Within ML-r²SCAN+rVV10, InAlNbSe5 (space group Pmc21) is found to have an E_f of -0.83 eV per atom.

monoclinic MgGaAsO5 (space group P21/c) was studied in ML-r²SCAN, where its r2SCAN-calculated ε_inf equals 3.17.

Within ML-r²SCAN+rVV10, C14H10O2N4 (space group P-1) is found to have an effective hole mass of 5.6 m_0.

Manganese dissolved at low concentration in body-centered cubic molybdenum was studied in ML-r²SCAN, where its heat of solution ΔH_sol from the pure element equals 0.24 eV.

Within ML-r²SCAN+rVV10, amorphous Zn48Sn32Sb11Zr9 oxide (remark: a learned potential made the glass) is found to have an E_form of -1.87 eV per atom.

an orthorhombic YGe3(021)/cubic La2O3(110) stack was studied in ML-r²SCAN+rVV10 with HSE06 band edges (remark: this method failed a lab check), where its n-type Schottky barrier equals 1.62 eV.

Within ML-r²SCAN+rVV10 with HSE06 band edges, the Pd(001)/LaInO3(100) interface is found to have an n-type Schottky barrier of 2.00 eV.

the CrP2/H-terminated diamond(111) contact was studied in ML-r²SCAN with HSE06 band edges (remark: this method failed a lab check), where its n-type Schottky barrier equals 4.81 eV.

orthorhombic Sc3Ge7 (space group Cmmm) was studied in ML-PBEsol + spin-orbit coupling, where its intrinsic resistivity at 300 K equals 29.3 μΩ cm.

Within ML-HSE, orthorhombic Ca2CdHfO6 (space group Pmmn) is found to have an estimated bandgap energy of 2.69 eV.

Within ML-r²SCAN, monoclinic RbSb2F7 (space group P21/c) is found to have a r2SCAN-calculated ε_inf of 2.56.

Within ML-r²SCAN, amorphous SiO2/HfO2 with a mixed-oxide dipole layer (75% Ga, 25% Li) (remark: a learned potential made the glass; this method failed a lab check; the HfO2 is largely crystalline) is found to have a Vth shift of -0.296 V.